Properties predicted by machine learning

ML-r²SCAN gives Re in the Pd matrix (T = 650 K) a free energy of grain boundary segregation of -0.17 eV.
ML-r²SCAN gives K in the Ni matrix (T = 600 K) a free energy of grain boundary segregation of -2.01 eV.
ML-r²SCAN gives S in the Ti matrix (T = 550 K) a free energy of grain boundary segregation of -0.50 eV.
ML-r²SCAN gives Li in the Mo matrix (T = 500 K) a free energy of grain boundary segregation of -0.59 eV.
ML-r²SCAN gives Tc in the Mo matrix (T = 600 K) a free energy of grain boundary segregation of -0.37 eV.
ML-r²SCAN gives platinum in hexagonal close-packed cobalt at 400 K a free energy of grain boundary segregation of -0.25 eV.
ML-r²SCAN gives P in the Pd matrix (T = 800 K) a free energy of grain boundary segregation of -1.25 eV.
ML-r²SCAN predicts that V in the Ti matrix (T = 800 K) has a free energy of grain boundary segregation of -0.24 eV.
ML-r²SCAN predicts that Cd in Pd at 900 K has a free energy of grain boundary segregation of -0.13 eV.
ML-r²SCAN gives Hg in the Cu matrix (T = 650 K) a free energy of grain boundary segregation of -0.52 eV.
ML-r²SCAN predicts that Au in the Ta matrix (T = 800 K) has a free energy of grain boundary segregation of -0.52 eV.
ML-r²SCAN gives Zr in the Al matrix (T = 650 K) a free energy of grain boundary segregation of -0.43 eV.
ML-r²SCAN predicts that Cl in the Co matrix (T = 800 K) has a free energy of grain boundary segregation of -1.22 eV.
ML-r²SCAN gives Zr in the Ta matrix (T = 450 K) a free energy of grain boundary segregation of -0.55 eV.
ML-r²SCAN gives Re in Ta at 650 K a free energy of grain boundary segregation of -0.14 eV.
ML-r²SCAN predicts that Cl in the Al matrix (T = 700 K) has a free energy of grain boundary segregation of -1.40 eV.
ML-r²SCAN gives Zr in the Ta matrix (T = 650 K) a free energy of grain boundary segregation of -0.53 eV.
ML-r²SCAN predicts that As in the Ir matrix (T = 450 K) has a free energy of grain boundary segregation of -1.16 eV.
ML-r²SCAN gives Al in Rh at 750 K a free energy of grain boundary segregation of -0.17 eV.
ML-r²SCAN predicts that Ga in the Al matrix (T = 550 K) has a free energy of grain boundary segregation of -0.23 eV.
ML-r²SCAN gives Zr in Rh at 400 K a free energy of grain boundary segregation of -0.61 eV.
ML-r²SCAN predicts that Ru in the Ta matrix (T = 600 K) has a free energy of grain boundary segregation of -0.44 eV.
ML-r²SCAN predicts that Sc in the Cu matrix (T = 550 K) has a free energy of grain boundary segregation of -0.83 eV.
ML-r²SCAN predicts that Pd in the Ti matrix (T = 600 K) has a free energy of grain boundary segregation of -0.32 eV.